Machine-learning estimates, not calculations

Calculations on F-43m ZnS(110) on P-4m2 Ga2AsP(100) [zincblende (110)] with estimated r²SCAN+rVV10 yield a work of separation of 1.6 J/m².

With estimated r²SCAN+rVV10, we obtain for P6/mmm SrPd5(10-10) on Fm-3m CaF2(111) (remark: this method failed a lab check: work of separation) a work of separation of 0.61 J/m².

With estimated r²SCAN+rVV10, we obtain for tetragonal TeO₂(101)/orthorhombic InBr(010) a work of separation of 0.4 J/m².

With estimated r²SCAN+rVV10, we obtain for cubic DyH₂(111)/hexagonal Zr(0001) a work of separation of 2.23 J/m².

With estimated r²SCAN+rVV10, we obtain for tetragonal Ca₄As₂O(001)/rhombohedral Th₃N₄(0001) a work of separation of 0.93 J/m².

Calculations on cubic LaTe(100)/cubic InP(110) with estimated r²SCAN+rVV10 (remark: this method failed a lab check: work of separation) yield a work of separation of 1.04 J/m².

With estimated r²SCAN+rVV10, we obtain for hexagonal Mg(10-10)/orthorhombic Ru₂Si(001) a work of separation of 2.7 J/m².

Calculations on tetragonal SnO₂(100)/tetragonal AuI(001) with estimated r²SCAN+rVV10 yield a work of separation of 0.26 J/m².

Calculations on fcc Rh(111)/trigonal IrGe₄(0001) with estimated r²SCAN+rVV10 yield a work of separation of 3.72 J/m².

Calculations on Cr(110) on SrHfO3(001) (orthorhombic perovskite structure) with estimated r²SCAN+rVV10 (remark: this method failed a lab check: a work of adhesion's change between two substrates) yield a work of separation of 2.11 J/m².

With estimated r²SCAN+rVV10, we obtain for cubic ThN(100)/cubic KHgF₃(100) (remark: this method failed a lab check: work of separation) a work of separation of 5.57 J/m².

With estimated r²SCAN+rVV10, we obtain for tetragonal Nb₃B₂(110)/C40 TaGe₂(0001) a work of separation of 4.17 J/m².